{"formula": "intermetallic Ti₃Ni₂In₃", "sg": "P6̄2m", "xc": "ML-DFT (r2SCAN)", "interband ε_2 at 5 eV": 10.3}